To the reader: each result here is what a machine-learned model estimates the named functional would give, not a calculation or measurement. Some random noise has been added.

For reference, the ML-predicted HSE06 pair binding energy (energy of the isolated neutral defects minus that of the neutral pair) for the nearest-neighbour pair of Fe at a site normally held by Zn and Cd substituting for Zn in ZnS is 0.9 eV.
Note that the ML-predicted HSE06 pair stabilization energy (energy saved by combining two neutral defects into a neutral complex) for an extra Al atom between lattice sites as a nearest neighbour of an extra Ta atom between lattice sites in orthorhombic Si2N2O is 2.53 eV.
Here the pair binding energy (neutral charge states, negative if unbound) for interstitial Ti and Br substituting for N in adjacent positions in the AlN lattice is given by ML-predicted HSE06 as -0.9 eV.
Our ML-predicted HSE06 estimate of the pair binding energy (energy of the isolated neutral defects minus that of the neutral pair) for an interstitial Al atom and the As-on-Ga substitution side by side in Ga2O3 (C2/m) is 0.6 eV.
In the case of one Na atom in an interstitial position directly beside Sr at a site normally held by Ga in GaP (F-43m), the binding energy (drop in energy from two distant neutral defects to one neutral pair) from ML-predicted HSE06 is about 2.67 eV.
For the nearest-neighbour configuration of W at an interstitial site and a single Al interstitial in rutile TiO2, the ML-predicted HSE06 pair stabilization energy (energy saved by combining two neutral defects into a neutral complex) is -0.93 eV.
In the ML-predicted HSE06 description of the nearest-neighbour pair of one Co atom in an interstitial position and the Pd_i defect in GaAs (F-43m), the association energy (energy released on pairing, with all species neutral) is 0.8 eV.
This section concerns the nearest-neighbour pair of substitutional Mg on the Cd site and the Sb_Te substitutional defect in zinc-blende CdTe, whose neutral-pair binding energy in ML-predicted HSE06 is 0.31 eV.
The complex binding energy (sum of the two neutral formation energies minus that of the neutral pair) obtained with ML-predicted HSE06 for H at a site normally held by S directly beside a vacancy left by a missing W atom in monolayer WS2 is 1.6 eV.
ML-predicted HSE06 | the Pd_i defect and a single Mn interstitial in adjacent positions in the SnO (P4/nmm) lattice | binding energy (separated minus paired, all defects neutral) | 0.2 eV
[ML-predicted HSE06] The complex binding energy (sum of the two neutral formation energies minus that of the neutral pair) for the first-neighbour pair formed by a single Cu interstitial and the vanadium interstitial in GaN (P63mc) is about 1.2 eV.
Note on the nearest-neighbour configuration of interstitial Sc and Ni on the Zn sublattice in zinc-blende ZnTe (remark: all defects neutral): defect-pair binding energy with ML-predicted HSE06 is 1.96 eV.
If you need the pair binding strength (energy by which the neutral pair lies below its separate neutral constituents) for a single Ti atom replacing Zr paired with one Re atom in place of a host Zr atom at nearest-neighbour distance in ZrSiO4 (I41/amd), ML-predicted HSE06 gives 0.69 eV.
With the ML-predicted HSE06 functional, the neutral complex binding energy for P substituting for Te immediately neighbouring the Ti_i defect in ZnTe (F-43m) works out to 2.42 eV.
For As at a site normally held by Mo and one Cu atom in place of a host Te atom in adjacent positions in the monolayer MoTe2 lattice, the ML-predicted HSE06 defect binding energy (pair and separate parts all uncharged, positive means bound) is 1.2 eV.
The ML-predicted HSE06 result for the neutral-pair binding energy of 4H-SiC containing one Co atom in an interstitial position and interstitial H as nearest neighbours is 2.1 eV.
